Surrogate-model predictions

[ML-r2SCAN+rVV10] B2 TbZn(111) on a hexagonal WSe2(0001) substrate (remark: this method failed a lab check: work of separation): interface separation energy = 1.4 J m⁻²
[ML-r2SCAN+rVV10] R-3c Ga2O3(01-12) on R-3 MgPdF6(01-12): interface separation energy = 0.77 J m⁻²
[ML-r2SCAN+rVV10] tetragonal NbRu(111) on a hexagonal Hf5Si3(10-10) substrate: interface separation energy = 4.68 J m⁻²
[ML-r2SCAN+rVV10] hexagonal Hf(10-11) on a rhombohedral Bi2Te3(0001) substrate (remark: this method failed a lab check: work of separation): interface separation energy = 2.1 J m⁻²
[ML-r2SCAN+rVV10] orthorhombic Pt3Ge2(100) on an A15 W(110) substrate: interface separation energy = 4.6 J m⁻²
[ML-r2SCAN+rVV10] tetragonal Nb5Si3(110) on a 3C-Ag(100) substrate: interface separation energy = 2.51 J m⁻²
[ML-r2SCAN+rVV10] orthorhombic YSi(111) on an orthorhombic ScGe(010) substrate: interface separation energy = 1.66 J m⁻²
[ML-r2SCAN+rVV10] cubic SrPd2(100) on a rock-salt NbN(100) substrate: interface separation energy = 1.78 J m⁻²
[ML-r2SCAN+rVV10] cubic V3Sn(100) on an α-GaGeTe(0001) substrate (remark: this method failed a lab check: work of separation): interface separation energy = 1.33 J m⁻²
[ML-r2SCAN+rVV10] I4/mmm VNi3(001) on F-43m GaN(110) (remark: this method failed a lab check: work of separation): interface separation energy = 3.29 J m⁻²
[ML-r2SCAN+rVV10] Pm-3m CuAu3(110) on P4/mmm MnAl(001): interface separation energy = 3.32 J m⁻²
[ML-r2SCAN+rVV10] Sr(111) on Ta2Si(112) (CuAl2 structure) (remark: this method has passed no lab check, and failed one on pairs that react): work of interfacial separation per unit area = 1.91 J m⁻²
[ML-r2SCAN+rVV10] P42/mnm MoO2(100) on P-62m CaAgAs(10-10) (remark: this method failed a lab check: work of separation): interface separation energy = 1.21 J m⁻²
[ML-r2SCAN+rVV10] tetragonal Y2BiO2(101) on a cubic ScSe(100) substrate: interface separation energy = 0.67 J m⁻²
[ML-r2SCAN+rVV10] orthorhombic Y3Ge5(010) on a hexagonal Mg(0001) substrate: interface separation energy = 1.25 J m⁻²
[ML-r2SCAN+rVV10] orthorhombic PtSi(100) on a tetragonal TiAl(001) substrate: interface separation energy = 4.39 J m⁻²
[ML-r2SCAN+rVV10] orthorhombic HfTe5(010) on a tetragonal TaP(101) substrate: interface separation energy = 0.79 J m⁻²
[ML-r2SCAN+rVV10] R-3 CaSnF6(11-20) on C2/m Ga4GeO8(20-1): interface separation energy = 1.29 J m⁻²
[ML-r2SCAN+rVV10] α-Li2O(111) on a zircon-type NbBO4(100) substrate: interface separation energy = 1.35 J m⁻²
[ML-r2SCAN+rVV10] cubic TiIr3(111) on a cubic CoSi(111) substrate: interface separation energy = 4.45 J m⁻²
[ML-r2SCAN+rVV10] hexagonal NbAu2(10-11) on a tetragonal Co2B(110) substrate: interface separation energy = 4.25 J m⁻²
[ML-r2SCAN+rVV10] P42/mnm IrO2(110) on C2/m TaTe2(20-1): interface separation energy = 0.94 J m⁻²
[ML-r2SCAN+rVV10] tetragonal FePt(101) on a hexagonal Ru(10-11) substrate: interface separation energy = 4.71 J m⁻²
[ML-r2SCAN+rVV10] Pca21 PtGeSe(010) on P-42m AgIn5Se8(001): interface separation energy = 0.46 J m⁻²